Estimates for ideal, clean interfaces

{"formula": "Pnnm FeAs2(010) on P-3m1 La2O3(0001)", "xc": "surrogate r2SCAN+rVV10", "work of separation [J/m^2]": 0.6}
{"formula": "AuSn(0001)/Nb₄AlC₃(0001) interface", "xc": "surrogate r2SCAN+rVV10", "work of separation [J/m^2]": 3.4}
{"formula": "Mo₃B₂(100)/LiZn(111) interface", "xc": "surrogate r2SCAN+rVV10", "work of separation [J/m^2]": 2.9}
{"formula": "La(001)/LiF(001) stack", "xc": "surrogate r2SCAN+rVV10", "remark": "this method failed a lab check: a work of adhesion's change between two substrates", "work of separation [J/m^2]": 0.3}
{"formula": "HfRu(100)/TiSi₂(001) [Fddd] interface", "xc": "surrogate r2SCAN+rVV10", "work of separation [J/m^2]": 4.8}
{"formula": "Ti₈Se₃(001)/Ru(101̄0) interface", "xc": "surrogate r2SCAN+rVV10", "work of separation [J/m^2]": 4.4}
{"formula": "NiGe(001)/Ni(111) interface", "xc": "surrogate r2SCAN+rVV10", "work of separation [J/m^2]": 3.3}
{"formula": "Cr₃C₂(101)/LaP(100) interface", "xc": "surrogate r2SCAN+rVV10", "remark": "this method failed a lab check: work of separation", "work of separation [J/m^2]": 2.6}
{"formula": "PtSn(101̄1)/CuSe₂(010) interface", "xc": "surrogate r2SCAN+rVV10", "work of separation [J/m^2]": 1.3}
{"formula": "ZnSnP₂(110)/cubic CdS(110) interface", "xc": "surrogate r2SCAN+rVV10", "work of separation [J/m^2]": 1.4}
{"formula": "V₃Ge(110)/BeS(110) interface", "xc": "surrogate r2SCAN+rVV10", "remark": "this method failed a lab check: work of separation", "work of separation [J/m^2]": 2.5}
{"formula": "V₂C(010)/YOF(0001) interface", "xc": "surrogate r2SCAN+rVV10", "remark": "this method failed a lab check: work of separation", "work of separation [J/m^2]": 1.2}
{"formula": "Pm-3m MgAu(100) on Pnma Co2Si(100)", "xc": "surrogate r2SCAN+rVV10", "work of separation [J/m^2]": 3.3}
{"formula": "LaMg(100)/BaNb₂O₆(001) interface", "xc": "surrogate r2SCAN+rVV10", "remark": "this method failed a lab check: work of separation", "work of separation [J/m^2]": 2.6}
{"formula": "I4/mcm Mo2B(001) on Pm-3m BaMoO3(100)", "xc": "surrogate r2SCAN+rVV10", "work of separation [J/m^2]": 4.6}
{"formula": "Nb₃Pt(110)/TcP₃(100) interface", "xc": "surrogate r2SCAN+rVV10", "remark": "this method failed a lab check: work of separation", "work of separation [J/m^2]": 3.7}